{"compound": "tetragonal ZnSiAs₂", "space_group": "I4̄2d", "system": "aluminum substitutional on silicon", "method": "ML-HSE06", "remark": "further charges may be stable", "charge-state transition level (0/1−) referenced to the VBM [eV]": 0.04}
{"compound": "Sr2HgZnSe4", "space_group": "I-42m", "system": "Hg vacancy", "method": "ML-HSE06", "remark": "further charges may be stable", "charge-state transition level (0/1−) referenced to the VBM [eV]": 0.59}
{"compound": "tetragonal HgZnGeS₄", "space_group": "I4̄", "system": "mercury vacancy defect", "method": "ML-HSE06", "remark": "further charges may be stable", "charge-state transition level (0/1−) referenced to the VBM [eV]": 0.83}
{"compound": "monoclinic PbBi₂NiO₆", "space_group": "P2₁/c", "system": "hydrogen at an interstitial site", "method": "ML-HSE06", "remark": "further charges may be stable", "charge-state transition level (0/1−) referenced to the VBM [eV]": 2.12}
{"compound": "CaPdP2O7", "space_group": "Imma", "system": "Cl on O's site", "method": "ML-r2SCAN with HSE06 band edges", "remark": "further charges may be stable", "charge-state transition level (0/1−) referenced to the VBM [eV]": 1.78}
{"compound": "monoclinic AgZnAlTe₃", "space_group": "Cm", "system": "tellurium vacancy defect", "method": "ML-DD-RSH-CAM", "remark": "further charges may be stable", "charge-state transition level (0/1−) referenced to the VBM [eV]": 1.15}
{"compound": "orthorhombic Mg₅Se₄S", "space_group": "Immm", "system": "aluminum substitutional on magnesium", "method": "ML-DD-RSH-CAM", "remark": "further charges may be stable", "charge-state transition level (0/1−) referenced to the VBM [eV]": 3.02}
{"compound": "Ta2O5", "space_group": "Pbam", "system": "Cl on O's site", "method": "ML-r2SCAN+rVV10 with HSE06 band edges", "remark": "further charges may be stable", "charge-state transition level (0/1−) referenced to the VBM [eV]": 4.04}
{"compound": "cubic Sn₃N₄", "space_group": "Fd3̄m", "system": "niobium substitutional on tin", "method": "ML-HSE06", "remark": "further charges may be stable", "charge-state transition level (0/1−) referenced to the VBM [eV]": 2.11}
{"compound": "rhombohedral BaMg₃(CO₃)₄", "space_group": "R32", "system": "scandium substitutional on magnesium", "method": "ML-r2SCAN with HSE06 band edges", "remark": "further charges may be stable", "charge-state transition level (0/1−) referenced to the VBM [eV]": 5.64}
{"compound": "C9H11FN2O3", "space_group": "P-1", "system": "O vacancy", "method": "ML-DD-RSH-CAM", "remark": "further charges may be stable", "charge-state transition level (0/1−) referenced to the VBM [eV]": 5.32}
{"compound": "rhombohedral Cu₆Cd₃As₄Se₁₂", "space_group": "R3", "system": "carbon substitutional on arsenic", "method": "ML-r2SCAN with HSE06 band edges", "remark": "further charges may be stable", "charge-state transition level (0/1−) referenced to the VBM [eV]": 0.06}
{"compound": "cubic Cu₃VTe₄", "space_group": "P4̄3m", "system": "antimony substitutional on tellurium", "method": "ML-r2SCAN+rVV10 with HSE06 band edges", "remark": "further charges may be stable", "charge-state transition level (0/1−) referenced to the VBM [eV]": 0.10}
{"compound": "monoclinic PdP₂", "space_group": "C2/c", "system": "palladium vacancy defect", "method": "ML-r2SCAN with HSE06 band edges", "remark": "further charges may be stable", "charge-state transition level (0/1−) referenced to the VBM [eV]": 0.18}
{"compound": "AgCd2ScTe4", "space_group": "I-42m", "system": "Ag vacancy", "method": "ML-DD-RSH-CAM", "remark": "further charges may be stable", "charge-state transition level (0/1−) referenced to the VBM [eV]": 0.11}
{"compound": "AgGaGeS4", "space_group": "I-4", "system": "Sr on Ga's site", "method": "ML-HSE06", "remark": "further charges may be stable", "charge-state transition level (0/1−) referenced to the VBM [eV]": 0.62}
{"compound": "Mg2SiO4", "space_group": "Fd-3m", "system": "Al on Si's site", "method": "ML-HSE06", "remark": "further charges may be stable", "charge-state transition level (0/1−) referenced to the VBM [eV]": 1.10}
{"compound": "orthorhombic CuPS", "space_group": "Pnma", "system": "carbon substitutional on sulfur", "method": "ML-DD-RSH-CAM", "remark": "further charges may be stable", "charge-state transition level (0/1−) referenced to the VBM [eV]": 0.31}
{"compound": "monoclinic Ti₂TaO₆", "space_group": "C2/m", "system": "interstitial oxygen", "method": "ML-r2SCAN with HSE06 band edges", "remark": "further charges may be stable", "charge-state transition level (0/1−) referenced to the VBM [eV]": 0.53}
{"compound": "orthorhombic CsAs₂Se₃", "space_group": "Pnma", "system": "nitrogen substitutional on selenium", "method": "ML-r2SCAN+rVV10 with HSE06 band edges", "remark": "further charges may be stable", "charge-state transition level (0/1−) referenced to the VBM [eV]": 0.63}
{"compound": "monoclinic HgCd₂ZnSb₄", "space_group": "Pc", "system": "mercury vacancy defect", "method": "ML-HSE06", "remark": "further charges may be stable", "charge-state transition level (0/1−) referenced to the VBM [eV]": 0.02}
{"compound": "tetragonal SrCaSe₂", "space_group": "P4/nmm", "system": "lithium substitutional on calcium", "method": "ML-r2SCAN+rVV10 with HSE06 band edges", "remark": "further charges may be stable", "charge-state transition level (0/1−) referenced to the VBM [eV]": 0.43}
{"compound": "monoclinic Pd(NO₃)₂", "space_group": "P2₁/c", "system": "sulfur substitutional on oxygen", "method": "ML-HSE06", "remark": "further charges may be stable", "charge-state transition level (0/1−) referenced to the VBM [eV]": 2.93}
{"compound": "rhombohedral Lu₃ScO₆", "space_group": "R3̄", "system": "chromium substitutional on scandium", "method": "ML-HSE06", "remark": "further charges may be stable", "charge-state transition level (0/1−) referenced to the VBM [eV]": 5.34}
{"compound": "tetragonal AgZn₂GaS₄", "space_group": "I4̄2m", "system": "sulfur vacancy defect", "method": "ML-HSE06", "remark": "further charges may be stable", "charge-state transition level (0/1−) referenced to the VBM [eV]": 2.39}
{"compound": "orthorhombic ThGeTe₄", "space_group": "Cmc2₁", "system": "germanium-on-tellurium antisite", "method": "ML-r2SCAN+rVV10 with HSE06 band edges", "remark": "further charges may be stable", "charge-state transition level (0/1−) referenced to the VBM [eV]": 0.44}
{"compound": "tetragonal Ag₂InBSe₄", "space_group": "I4̄", "system": "selenium vacancy defect", "method": "ML-HSE06", "remark": "further charges may be stable", "charge-state transition level (0/1−) referenced to the VBM [eV]": 1.52}
{"compound": "SmRhS3", "space_group": "Pnma", "system": "S on Rh's site", "method": "ML-r2SCAN+rVV10 with HSE06 band edges", "remark": "further charges may be stable; 4f levels left out", "charge-state transition level (0/1−) referenced to the VBM [eV]": 0.92}
{"compound": "rhombohedral Pd₃As₂S₆", "space_group": "R3", "system": "samarium substitutional on palladium", "method": "ML-r2SCAN+rVV10 with HSE06 band edges", "remark": "further charges may be stable; 4f levels left out", "charge-state transition level (0/1−) referenced to the VBM [eV]": 1.38}
{"compound": "In7GaP8", "space_group": "F-43m", "system": "Ge on Ga's site", "method": "ML-HSE06", "remark": "further charges may be stable", "charge-state transition level (0/1−) referenced to the VBM [eV]": 1.55}
{"compound": "KZnH2F", "space_group": "Pnma", "system": "F vacancy", "method": "ML-DD-RSH-CAM", "remark": "further charges may be stable", "charge-state transition level (0/1−) referenced to the VBM [eV]": 5.53}
{"compound": "orthorhombic In₂Al₃As₅", "space_group": "Imm2", "system": "oxygen substitutional on arsenic", "method": "ML-r2SCAN with HSE06 band edges", "remark": "further charges may be stable", "charge-state transition level (0/1−) referenced to the VBM [eV]": 0.83}